| Formula | Theory | Remark | Work of separation [J/m²] |
|---|---|---|---|
| I-42d CdGeAs2(110) on I-42d CuAlS2(101) | ML-r2SCAN+rVV10 | this method failed a lab check | 0.72 |
| ErAs(100)/Pd16S7(110) | ML-r2SCAN+rVV10 | this method failed a lab check | 2.10 |
| ScAlN2(100) [wurtzite (11-20)]/Ca3Ti2O7(100) | ML-r2SCAN+rVV10 | this method failed a lab check | 2.00 |
| Ti2Se(100)/Cu3Sn(001) | ML-r2SCAN+rVV10 | this method failed a lab check | 2.30 |
| P4/nmm PrSF(001) on Pn-3m Cu2O(110) | ML-r2SCAN+rVV10 | this method failed a lab check | 1.03 |
| MoGe2(001)/MgNb2O6(110) | ML-r2SCAN+rVV10 | this method failed a lab check | 1.38 |
| hexagonal MoS2(0001)/NaBr(100) | ML-r2SCAN+rVV10 | this method failed a lab check | 0.25 |
| Re(0001)/SrSiO3(11-1) | ML-r2SCAN+rVV10 | this method failed a lab check | 0.87 |
| AlInAs2(100) [zincblende (110)]/ScN(100) | ML-r2SCAN+rVV10 | this method failed a lab check | 0.73 |
| C2/m TaSb2(20-1) on P63/mmc Ta2GaC(0001) | ML-r2SCAN+rVV10 | this method failed a lab check | 3.15 |
| RuSb2(010)/LiPb(11-20) | ML-r2SCAN+rVV10 | this method failed a lab check | 1.19 |
| Pd(111)/B6O(10-11), fit 2 | ML-r2SCAN+rVV10 | this method failed a lab check | 3.60 |